Properties predicted by machine learning for possibly hypothetical materials (not simulated directly)

| crystal | functional | remark | hole barrier from the first layer into the second [eV] |
|---|---|---|---|
| interface of KNb$_{0.5}$Ta$_{0.5}$O$_{3}$ with KSb$_{0.75}$Ta$_{0.25}$O$_{3}$ on a (001) LaAl$_{0.75}$Lu$_{0.25}$O$_{3}$ substrate | an ML model of a dielectric-dependent hybrid + SOC | this method failed a lab check | 0.5 |
| interface of β-Ga$_{1.75}$In$_{0.25}$O$_{3}$ with β-Al$_{1.25}$In$_{0.25}$Ga$_{0.5}$O$_{3}$ on a (010) β-Ga$_{2}$O$_{3}$ substrate | an ML model of a dielectric-dependent hybrid + SOC | this method failed a lab check | 0.1 |
| interface of Pb$_{0.5}$Sr$_{0.5}$SnO$_{3}$ with Pb$_{0.5}$Sr$_{0.5}$HfO$_{3}$ on a (001) SrHf$_{0.5}$Ti$_{0.5}$O$_{3}$ substrate | an ML model of a dielectric-dependent hybrid + SOC | this method failed a lab check | -0.4 |
| interface of calcium stannate with Pb$_{0.5}$Ba$_{0.5}$TiO$_{3}$ on a (001) SrTiO$_{3}$ substrate | an ML model of a dielectric-dependent hybrid + SOC | this method failed a lab check | -1.9 |
| interface of barium zirconate with strontium stannate on a (001) PbZr$_{0.25}$Ti$_{0.75}$O$_{3}$ substrate | an ML model of a dielectric-dependent hybrid + SOC | this method failed a lab check | 0.4 |
| KNbO3/KTa0.75Nb0.25O3 on SrTiO3(001) | an ML model of a dielectric-dependent hybrid + SOC | this method failed a lab check | 0.2 |
| interface of β-Ga$_{1.75}$In$_{0.25}$O$_{3}$ with β-Al$_{0.25}$In$_{0.25}$Ga$_{1.5}$O$_{3}$ on a (010) β-Al$_{0.25}$Ga$_{1.75}$O$_{3}$ substrate | an ML model of a dielectric-dependent hybrid + SOC | this method failed a lab check | 0.0 |
| interface of Ca$_{0.5}$Sr$_{0.5}$SnO$_{3}$ with K$_{0.5}$Na$_{0.5}$Ta$_{0.5}$Nb$_{0.5}$O$_{3}$ on a (001) GdScO$_{3}$ substrate | an ML model of a dielectric-dependent hybrid + SOC | this method failed a lab check | -0.6 |
| interface of potassium tantalate with lanthanum aluminate on a (001) HoScO$_{3}$ substrate | an ML model of a dielectric-dependent hybrid + SOC | this method failed a lab check | -0.2 |
| CaTiO3/Ba0.5Pb0.5HfO3 on YAlO3(001) | an ML model of a dielectric-dependent hybrid + SOC | this method failed a lab check | -0.7 |
| interface of β-Ga$_{1.25}$Al$_{0.75}$O$_{3}$ with β-Al$_{1.25}$In$_{0.25}$Ga$_{0.5}$O$_{3}$ on a (001) β-Al$_{1.25}$In$_{0.5}$Ga$_{0.25}$O$_{3}$ substrate | an ML model of a dielectric-dependent hybrid + SOC | this method failed a lab check | 0.2 |
| interface of KSb$_{0.5}$Ta$_{0.5}$O$_{3}$ with barium stannate on a (001) CaHf$_{0.25}$Ti$_{0.75}$O$_{3}$ substrate | an ML model of a dielectric-dependent hybrid + SOC | this method failed a lab check | -0.2 |